# Values estimated by a neural network for possibly hypothetical materials (not simulated directly)

[ML-r²SCAN] Al12Ca2Pd7 in P-6: bulk modulus = 111 GPa